| Formula | Space group | System | Method | Remark | Result |
|---|---|---|---|---|---|
| CLu8 | P-1, no. 2 | - | ML-r2SCAN meta-GGA | - | predicted band-gap energy 0.00 eV |
| Rh2Si | I4/mmm | - | ML-r2SCAN, from the Fermi surface | - | average plasma frequency 7.12 eV |
| Y5Si3 on a ZnSe(001) substrate | - | - | ML-r2SCAN with HSE06 band edges | this method failed a lab check | Schottky barrier to the conduction band 0.46 eV |
| CuSScSe2Sr | Cmcm, no. 63 | point defect La_Sr | ML-DD-RSH-CAM | further charges may be stable | (1+/0) thermodynamic transition level above the valence band edge 1.91 eV |
| Ni2O6PbTe | C2/m, no. 12 | - | ML-HSE06 hybrid DFT | without LO-TO splitting | highest phonon wavenumber at q = 0 (without LO–TO splitting) 708 cm-1 |
| β-Al0.25In0.25Ga1.5O3/β-In0.25Ga1.75O3 heterostructure, pseudomorphic on β-Al0.75Ga1.25O3(001) | - | - | an ML model of a dielectric-dependent hybrid with spin–orbit coupling | this method failed a lab check | conduction band offset (second layer relative to the first layer) -0.18 eV |
| Fe3Pd4 | I4/mmm | (001) surface | ML-r2SCAN meta-GGA | - | surface formation energy 1.58 J/m^2 |
| I10MoN3O5Te2 | P1, no. 1 | - | ML-r2SCAN+U, with HSE06's ε∞ | - | ε_s 13.6 |
| AcBe3Ge2 | C2/m | - | ML-r2SCAN meta-GGA | - | predicted band-gap energy 0.00 eV |
| CsO4PdV | P21/m, no. 11 | - | ML-r2SCAN meta-GGA | - | effective mass of a hole (m*_h) 4.2 m0 |
| Ni2Cu2Zn3Ge | Pn-3m | - | ML-rev-vdW-DF2 | - | predicted band-gap energy 0.00 eV |
| N6Nb3Zr2 | P63/mcm, no. 193 | - | ML-r2SCAN meta-GGA | - | compression modulus 267 GPa |
| β-In0.25Ga1.75O3/β-In0.5Ga1.5O3 on β-Ga2O3(010) | - | - | an ML model of a dielectric-dependent hybrid with spin–orbit coupling | this method failed a lab check | valence band offset (first layer relative to the second layer) -0.07 eV |
| InMnSe3Y | Cmcm, no. 63 | - | ML-r2SCAN and r2SCAN+rVV10 | - | electronic dielectric constant 7.76 |
| 51.5SiO2·17Al2O3·31.6HfO2 glass | - | - | ML-r2SCAN+rVV10 | a learned potential made the glass | energy of formation -3.20 eV/atom |
| Ca2In2S5 (100) surface | P21/c, no. 14 | from the bulk band edges | ML-HSE06 hybrid DFT | - | ionisation energy 6.29 eV |
| InGaAs2(100) [zincblende (110)]/ZnGeAs2(100) heterojunction | - | - | ML-r2SCAN+rVV10 with HSE06 band edges | - | valence band offset (film relative to the substrate) -0.10 eV |
| Cs4O8PtPu | P21/m, no. 11 | - | ML-r2SCAN+U | - | predicted band-gap energy 0.76 eV |
| Mg2Pd2Si (010) surface | C2/c, no. 15 | - | ML-r2SCAN meta-GGA | - | surface formation energy 1.16 J/m^2 |
| C-terminated Ti3AlC(001) with an Ir(111) overlayer | - | - | ML-r2SCAN+rVV10 | this method failed a lab check | work of interfacial separation per unit area 4.88 J/m^2 |
| B2Co5Ta3 (221) surface | P4/mbm, no. 127 | - | ML-r2SCAN meta-GGA | - | WF 4.43 eV |
| ordered ZnGa0.5Al0.5 | C2/m, no. 12 | - | ML-r2SCAN meta-GGA | - | formation energy per atom 0.07 eV/atom |
| Be7C2N2 | Pmma | (012) surface | ML-r2SCAN meta-GGA | - | ionisation energy 3.76 eV |
| AgB8Be14Cd2Li7O32 | P2/c, no. 13 | - | ML-r2SCAN meta-GGA | without LO-TO splitting | highest phonon wavenumber at q = 0 (without LO–TO splitting) 1311 cm-1 |